Output of a DFT surrogate

crystal	space group	case	theory	remark	formation energy in the -1 charge state with the Fermi level at the valence band maximum [eV]
WMoSe4	Cmm2	Zn on W's site, in the growth that favours it most	ML-r²SCAN+rVV10 with HSE06 band edges	further charges may be stable	3.1
K2Au2SnS4	P-1	nitrogen on the sulfur site, at the allowed chemical potentials that minimize its formation energy	ML-r²SCAN+rVV10 with HSE06 band edges	further charges may be stable	5.0
InAsS	Pca21	fluorine on the sulfur site, at the allowed chemical potentials that minimize its formation energy	ML-r²SCAN+rVV10 with HSE06 band edges	further charges may be stable	2.0
FeP4 (iron tetraphosphide)	P21/c	oxygen on the phosphorus site, at the allowed chemical potentials that minimize its formation energy	ML-r²SCAN with HSE06 band edges	further charges may be stable	4.0
SrCa4O5	C2/m	lithium on the calcium site, at the allowed chemical potentials that minimize its formation energy	ML-r²SCAN with HSE06 band edges	further charges may be stable	2.5
Bi2Se3 (bismuth(III) selenide)	Pnma	vanadium on the bismuth site, at the allowed chemical potentials that minimize its formation energy	ML-r²SCAN+rVV10 with HSE06 band edges	further charges may be stable	2.1
β-Ca3Al2N4	-	antisite aluminum on the calcium sublattice, at the allowed chemical potentials that minimize its formation energy	ML-r²SCAN with HSE06 band edges	further charges may be stable	6.2
Ba4SbAsO	I4mm	antisite arsenic on the oxygen sublattice, at the allowed chemical potentials that minimize its formation energy	ML-r²SCAN+rVV10 with HSE06 band edges	further charges may be stable	3.6
In6GeTeS10	I-42d	Ge on In's site, in the growth that favours it most	ML-r²SCAN+rVV10 with HSE06 band edges	further charges may be stable	2.4
CoAsS	Pmn21	F on S's site, in the growth that favours it most	ML-r²SCAN with HSE06 band edges	further charges may be stable	2.7
Ca2(Se2O5)(SeO3)	P-1	lithium on the calcium site, at the allowed chemical potentials that minimize its formation energy	ML-r²SCAN with HSE06 band edges	further charges may be stable	2.8
zircon (ZrSiO4)	-	arsenic on the silicon site, at the allowed chemical potentials that minimize its formation energy	ML-r²SCAN with HSE06 band edges	further charges may be stable	5.9